# Learned estimates of DFT results for real and hypothetical materials

La2BePtO6 (space group P21/c); ML-r²SCAN; electron Fröhlich coupling constant: 2.4
Hf2Rh2BiAs (space group Pm); ML-r²SCAN; electron Fröhlich coupling constant: 0.14
Gd₂S₃ (space group P3̄m1, trigonal); ML-r²SCAN; electron Fröhlich coupling constant: 2.2
Zr₅Bi₃PS₄O₁₃ (space group P2₁, monoclinic); ML-r²SCAN; electron Fröhlich coupling constant: 2.4
Fe7Cu2Bi2O12 (space group P-1); ML-r2SCAN+rVV10 and r2SCAN; electron Fröhlich coupling constant: 1.8
Na₃VO₃Se (space group R3c, rhombohedral); ML-r²SCAN; electron Fröhlich coupling constant: 9
BAgOTe (space group P2, monoclinic); ML-r²SCAN; electron Fröhlich coupling constant: 1.1
KSb(AsO4)2 (space group R-3); ML-r²SCAN; electron Fröhlich coupling constant: 3.2
NaLuW₂O₈ (space group C2/c, monoclinic); ML-r²SCAN; electron Fröhlich coupling constant: 5
Na₂ScCrS₄ (space group P2₁2₁2₁, orthorhombic); ML-r²SCAN; electron Fröhlich coupling constant: 2.5
CaHfAsPO₈ (space group P1̄, triclinic); ML-r²SCAN; electron Fröhlich coupling constant: 4
LiYW₂O₈ (space group P2/c, monoclinic); ML-r²SCAN; electron Fröhlich coupling constant: 6
K₃Ta₃O₆(LaO₃)₂ (space group P6̄2m, hexagonal); ML-r²SCAN; electron Fröhlich coupling constant: 3.3
NiGa2TiO6 (space group R3); ML-r²SCAN; electron Fröhlich coupling constant: 4
RbLi6YO6 (space group R-3m); ML-r²SCAN; electron Fröhlich coupling constant: 5
Rb₆Ca₂Cl₅F₅ (space group Pnma, orthorhombic); ML-r2SCAN+rVV10 and r2SCAN; electron Fröhlich coupling constant: 4
Na₂SiS₃ (space group C2/m, monoclinic); ML-r2SCAN+rVV10 and r2SCAN; electron Fröhlich coupling constant: 2.7
K₄Mg₃O₅ (space group C2/c, monoclinic); ML-r²SCAN; electron Fröhlich coupling constant: 3.0
Li₂ScInSe₄ (space group P1̄, triclinic); ML-r²SCAN; electron Fröhlich coupling constant: 1.9
Na₃Sc(BO₃)₂ (space group P2₁/c, monoclinic); ML-r²SCAN; electron Fröhlich coupling constant: 3.2
Se₂BeSiTe₄ (space group I4̄2m, tetragonal); ML-r2SCAN+rVV10 and r2SCAN; electron Fröhlich coupling constant: 0.27
CaMgO₂ (space group Pnma, orthorhombic); ML-r²SCAN; electron Fröhlich coupling constant: 2.5
ZnAs2Rh2O8 (space group P21/c); ML-r²SCAN; electron Fröhlich coupling constant: 1.8
Sr5Sn2O8 (space group I4/mmm); ML-r²SCAN; electron Fröhlich coupling constant: 2.8
LiCr₂SbO₈ (space group P2₁, monoclinic); ML-r²SCAN; electron Fröhlich coupling constant: 4
SrMgZnF6 (space group P-31c); ML-r²SCAN; electron Fröhlich coupling constant: 5
Rb₃CaCl₅ (space group Pnma, orthorhombic); ML-r2SCAN+rVV10 and r2SCAN; electron Fröhlich coupling constant: 4
Sc3FeO6 (space group R-3); ML-r²SCAN; electron Fröhlich coupling constant: 7
Ba2HfSe3Te (space group Immm); ML-r2SCAN+rVV10 and r2SCAN; electron Fröhlich coupling constant: 1.4
NaNdS₂ (space group R3̄m, rhombohedral); ML-r2SCAN+rVV10 and r2SCAN; electron Fröhlich coupling constant: 1.9
KTb2IrS4 (space group Cmcm); ML-r²SCAN; electron Fröhlich coupling constant: 1.9
Tl₂Pb(NO₃)₂Cl₂ (space group R3̄c, rhombohedral); ML-r²SCAN; electron Fröhlich coupling constant: 8